Estimates, from a fitted model

Columns: ML-estimated high-frequency dielectric constant; ML-estimated volume per atom [Å³]; ML-estimated maximum zone-centre phonon frequency [cm⁻¹]; ML-estimated band gap [eV]; ML-estimated formation enthalpy [eV/atom]
VCoSbO6, 5.2 10.66 831 1.47 -1.84
In0.67Ga0.33P, 9.3 23.6 355 1.75 -0.40
GaLuLa3NaSe8, 6.8 25.5 262 2.04 -1.87
Er2CuO4, 5.7 12.11 597 1.67 -3.05
AlS3F21, 1.76 13.49 1171 8.91 -2.14
CoNaCl3 (Pm-3m, #221), 2.86 22.3 308 3.67 -1.46
HgEr2Se4 (Fd-3m, #227), 7.1 27.2 219 1.26 -1.54
CaCu3Si4O12, 3.33 10.65 1005 2.92 -2.51